Machine-learning estimates, not calculations

Task: estimate the ML-predicted DFT (r2SCAN) result for diffusion of O-site C via O vacancies in indium(III) oxide in Ia3̄ (bixbyite, neutral).
Answer: migration barrier 1.93 eV

Q: What does estimated hybrid DFT (HSE06) give for As on O's site next to Ca on Hf's site in monoclinic HfO2 in P21/c (remark: shallow levels aren't counted)?
A: The (0/-) defect level above the top of the valence band is 2.74 eV.

Task: estimate the estimated hybrid DFT (HSE06) result for Ge migration by the interstitial mechanism in SnO in P4/nmm (tetragonal, charge +2).
Answer: migration barrier 0.89 eV

Task: estimate the ML-estimated DFT (r2SCAN) result for P migration by the interstitial mechanism in Si2N2O in Cmc21 (orthorhombic, charge +3).
Answer: migration barrier 1.38 eV

Task: estimate the ML-estimated DFT (r2SCAN) result for interstitial Ni (Niᵢ) diffusion in gallium antimonide in F4̄3m (zinc-blende, +1 charge state).
Answer: migration barrier 0.3 eV

Task: estimate the surrogate hybrid DFT (HSE06) result for a nearest-neighbor Li(Cd)–P(Cd) pair in zinc blende cadmium telluride.
Answer: pairing energy for (Li(Cd)-P(Cd))⁰ formed from Li(Cd)⁻ + P(Cd)⁺ (positive = bound) 0.41 eV

Q: What does ML-estimated DFT (r2SCAN) give for Ge migration by the interstitial mechanism in BN in P63/mmc (hexagonal, charge +1)?
A: The migration barrier is 0.25 eV.

Task: estimate the ML-estimated hybrid DFT (HSE06) result for a nearest-neighbor P(Ge)–Liᵢ pair in diamond-cubic germanium in Fd3̄m (remark: shallow levels aren't counted).
Answer: (2+/0) defect level above the top of the valence band 0.55 eV

Q: What does ML-predicted hybrid DFT (HSE06) give for an O-site vacancy next to a vanadium interstitial defect in cubic scandia in Ia3̄ (remark: shallow levels aren't counted)?
A: The (4+/3+) defect level above the top of the valence band is 2.63 eV.

Task: estimate the estimated hybrid DFT (HSE06) result for a nearest-neighbor Ag(Zr)–Al(Zr) pair in monoclinic zirconium dioxide (remark: shallow levels aren't counted).
Answer: (3-/4-) defect level above the top of the valence band 2.3 eV

Task: estimate the surrogate hybrid DFT (HSE06) result for a nearest-neighbor S(Si)–Liᵢ pair in diamond cubic silicon.
Answer: pairing energy for Fermi energy at the valence band edge (positive = bound) -0.7 eV

Task: estimate the ML-estimated hybrid DFT (HSE06) result for a nearest-neighbor Al(Ga)–P(O) pair in monoclinic gallium(III) oxide (remark: shallow levels aren't counted).
Answer: (+/-) defect level above the top of the valence band 2.65 eV